Estimated by a model fitted to DFT

Formula & Method & Remark & Interfacial work of separation [J m⁻²] \\
\hline
P63/mmc V2AlC(0001) on P6/mmm SrPd5(0001) & ML-r2SCAN+rVV10 & - & 4.81 \\
rhombohedral LaAlO3(01-12) on monoclinic BiO2(100) & ML-r2SCAN+rVV10 & - & 2.47 \\
monoclinic BiO2(100) on rhombohedral CaPdF6(01-12) & ML-r2SCAN+rVV10 & - & 0.4 \\
cubic Mo3Si(100) on monoclinic TaSe3(001) & ML-r2SCAN+rVV10 & - & 2.28 \\
P213 CoSi(100) on P63/mmc GaS(0001) & ML-r2SCAN+rVV10 & this method failed a lab check: work of separation & 0.71 \\
rhombohedral LiPb(10-11) on tetragonal Hf3Ge2(110) & ML-r2SCAN+rVV10 & - & 2.18 \\
P42/mnm ZnF2(100) on I-42d CuGaS2(101) & ML-r2SCAN+rVV10 & - & 0.92 \\
hexagonal MoC(10-10) on monoclinic Al2O3(100) & ML-r2SCAN+rVV10 & this method failed a lab check: work of separation & 0.95 \\
cubic ZrRu(100) on hexagonal Tc(10-10) & ML-r2SCAN+rVV10 & - & 4.6 \\
P4/mmm BaNb4O6(001) on R-3m Ti8C5(01-12) & ML-r2SCAN+rVV10 & - & 3.49 \\
C2/m Lu2Si2O7(110) on P-3m1 Cs2PtC2(11-20) & ML-r2SCAN+rVV10 & - & 0.61 \\
L12 VRh3(100) on cubic CdF2(110) & ML-r2SCAN+rVV10 & this method failed a lab check: work of separation & 1.99 \\
P63/mmc Ti(0001) on I4/mmm Ba4As2O(101) & ML-r2SCAN+rVV10 & this method failed a lab check: work of separation & 1.48 \\
3C-Ag(111) on hexagonal Mo2GaC(0001) & ML-r2SCAN+rVV10 & - & 3.23 \\
cubic NiAl(110) on cubic ZnGa2O4(110) & ML-r2SCAN+rVV10 & this method failed a lab check: work of separation & 1.74 \\
inverse perovskite Ti3AlN(110) on orthorhombic LaInO3(110) & ML-r2SCAN+rVV10 & this method failed a lab check: work of separation & 3.4 \\